According to ML-r2SCAN meta-GGA, Ag2GaBO4 [P321] has a clamped-ion permittivity ε_∞ computed with the r2SCAN functional of 4.6. According to ML-r²SCAN+U, the (010) surface of InScO3 [Pnma] has an ionization energy of 6.4 eV. At the ML model of a dielectric-dependent hybrid+SOC level, the β-Al0.25In0.25Ga1.5O3/β-In0.25Ga1.75O3 heterojunction grown on β-Al0.5In0.5GaO3(001) (remark: this method failed a lab check) shows an E_c(β-In0.25Ga1.75O3) - E_c(β-Al0.25In0.25Ga1.5O3) of -0.2 eV. According to ML-r²SCAN with HSE06 band edges, a Mo2N contact on AlGaSb2(001) (remark: this method failed a lab check) has a barrier height Φ_Bn of 0.5 eV. At the ML-r²SCAN+rVV10 with HSE06 band edges level, v_P in BeSnAsP [I212121] (remark: further charges may be stable) shows an acceptor level (0/-) above E_v of 0.8 eV. According to ML-r²SCAN+U, CrCoSbAsO8 [C2/m] has a bulk modulus B_0 of 205 GPa. According to ML-r2SCAN meta-GGA, the (110) surface of HfSi2 [I4/mmm] has an E_ads of CO (r2SCAN) of -1.6 eV. According to ML-r²SCAN with HSE06 band edges, a WB2 contact on Ge(100) (remark: this method failed a lab check) has a barrier height Φ_Bn of 0.6 eV. At the ML-r2SCAN meta-GGA level, Li2HgSiTe4 [I-42m] shows a CBM effective mass of 0.28 mₑ. According to ML-r²SCAN+rVV10, CaNd2Se4 [R-3m] has an average lattice thermal conductivity κ_L at 300 K without isotope scattering (Boltzmann transport equation, r2SCAN) of 2.9 W/mK. At the ML-r²SCAN+U level, CaMn4O8 [C2/m] shows a formation energy from the elements of -2.2 eV/atom. According to ML-r²SCAN+rVV10 with HSE06 band edges, ML PtSe2 on a Td-MoTe2 electrode (remark: this method failed a lab check) has a barrier height Φ_Bn of 0.8 eV.